Task: estimate the ML-r2SCAN+rVV10 result for P4S3 (R3m).
Answer: K0 10.5 GPa

Q: What does ML-DFT-r2SCAN give for CoK3I5 (Pnma)?
A: The K0 is 10.7 GPa.

Q: What does ML-DFT-r2SCAN give for LaAgSn (Imm2)?
A: The K0 is 66 GPa.

Q: What does ML-r2SCAN+U give for Cs4FeRuO6 (Amm2)?
A: The K0 is 36.4 GPa.

Q: What does ML-r2SCAN+rVV10 give for ordered W0.5Mo0.5TeSe (P-1)?
A: The K0 is 43.4 GPa.

Q: What does ML-DFT-r2SCAN give for BeB12H12 (P42/m)?
A: The K0 is 12.2 GPa.

Task: estimate the ML-DFT-r2SCAN result for Mn6Zn16Cr3Ir8 (Cm).
Answer: K0 147 GPa

Task: estimate the ML-r2SCAN+U result for Ni2Pt3O8 (P63mc).
Answer: K0 144 GPa